Q: What does ML-r2SCAN give for ZrTi2Co [P4/mmm]?
A: The plasma frequency is 3.96 eV.

Q: What does ML-r2SCAN+U give for NiTcBr6 [P-31m]?
A: The predicted band gap is 1.63 eV.

Task: estimate the ML-r2SCAN result for Y2Au3Sn [Pmm2].
Answer: plasma frequency 4.47 eV

Q: What does ML-r2SCAN give for Au1 In4 Se2 Zn1 [P2/m]?
A: The plasma frequency is 4.69 eV.

Q: What does ML-r2SCAN+rVV10 with HSE06 band edges give for a Be monovacancy in Be1 Cd3 Te4 [P-4m2] (remark: further charges may be stable)?
A: The transition level above valence band (0/-1) is 0.35 eV.

Q: What does ML-r2SCAN give for a neutral N vacancy in Y5Th2InN8 [R-3m] (N-rich)?
A: The defect formation energy is 2.87 eV.

Q: What does ML-r2SCAN give for a neutral Zn vacancy in YZn2MoO6 [P1] (Zn-rich)?
A: The defect formation energy is 1.88 eV.

Task: estimate the ML-r2SCAN+rVV10 result for a neutral Mg monovacancy in Bi1 Mg4 Sn2 [P2_1/m] (Mg-rich growth conditions).
Answer: defect formation energy 0.51 eV

Task: estimate the ML-r2SCAN with HSE06 band edges result for In on Ba's site in Ba2In2O5 [C2/m] (in the growth that favours it most) (remark: further charges may be stable).
Answer: formation energy with Fermi level in mid gap 0.08 eV

Task: estimate the ML-r2SCAN result for TaC deposited on InGaP2(110).
Answer: interface energy 1.01 J/m²

Task: estimate the ML-HSE06 result for the (100) surface of NaAcN2H2 [Cm] (from the bulk band edges).
Answer: ionization potential 3.47 eV

Task: estimate the ML-r2SCAN+rVV10 result for amorphous Si–As–Te–Se (48 at.% Si, 19 at.% As, 8 at.% Te and 25 at.% Se) (remark: a learned potential made the glass).
Answer: density 3.59 g/cm³

Task: estimate the ML model of the study of a defect (r2SCAN, against HSE06's band edges) result for H at an interstitial site in tin(IV) oxide (SnO2) [P4_2/mnm] (remark: further charges may be stable).
Answer: defect's formation energy in mid-gap, under the growth that favours it -0.53 eV

Q: What does an ML model of a dielectric-dependent hybrid + SOC give for BaHf0.75Sn0.25O3/KTa0.5Nb0.5O3 on SrTiO3(001) (remark: this method failed a lab check)?
A: The hole barrier from the first layer into the second is -0.09 eV.

Q: What does ML-r2SCAN give for Ca3 Ir2 Zn9 (100) [Immm]?
A: The surface energy is 1.08 J/m².

Q: What does ML-r2SCAN+rVV10 with HSE06 band edges give for Cu(001) on top of fluorite-type BaF2(111)?
A: The electron barrier is 3.29 eV.